Calculated results with some random noise added

Calculations on Zr at a site normally held by Hf in the first coordination shell of a single Sc atom replacing Hf in monoclinic HfO2 with approximate HSE06 (remark: the host may rearrange around Sc_Hf(+1)) yield a complex binding energy for total charge +1 of 0.23 eV.